Values estimated by a neural network for possibly hypothetical materials (not first-principles results):

ZnHf2O5 (space group Cmcm) | ML-r2SCAN meta-GGA | electronic contribution to the dielectric constant 3.81
La5V2O12 (space group C2/m) | ML-PBEsol+U | electronic contribution to the dielectric constant 5.30